Output of a DFT surrogate for materials that may not exist:

ML-r2SCAN meta-GGA gives FeGeP (space group P4/nmm) an interband imaginary permittivity ε″ at 0.5 eV of 20.7.
ML-r2SCAN+rVV10 gives BaAg2AsTe4 (space group I222) a bulk resistivity × electron mean free path of 45.5 ×10⁻¹⁶ Ω m².
ML-r2SCAN meta-GGA gives GaRh6V5 (space group Cmmm, no. 65) an unscreened plasma energy of the conduction electrons of 2.80 eV.
ML-r2SCAN shifted to the HSE06 gap gives Bi2MoO6 (space group Pca21) a refractive index along the c axis at 589 nm of 2.46.
ML-r2SCAN meta-GGA gives Fr3Na2HfNi3F15 (space group P21/c) a d ln M/d ln V of -0.02.
ML-r2SCAN meta-GGA gives Cu5In3 (space group Cmcm, no. 63) a lowest unscreened intraband plasma energy over electric-field directions of 6.18 eV.
ML-r2SCAN+rVV10 gives C9H20Cl2Fe2O5Pt (space group P-1, no. 2) an estimated minimum direct band gap of 2.24 eV.
ML-r2SCAN meta-GGA gives Ga2IrYZn (space group I-4m2, no. 119) an elastic constant C13 of 103 GPa.
ML-r2SCAN+U gives CuF6Ti (space group P-1, no. 2) a TD derived from the average phonon frequency of 560 K.
ML-r2SCAN meta-GGA predicts that Mn7Rh8Ta16V (space group P-6c2, no. 188) has an interband imaginary permittivity ε″ at 5 eV of 13.9.
ML-r2SCAN meta-GGA gives Cu23Y6 (space group Fm-3m, no. 225) an rms electron group velocity at EF of 3.48 ×10⁵ m/s.
ML-r2SCAN+U predicts that As2FeMo3O12 (space group Pna21, no. 33) has a d ln M/d ln V of 0.02.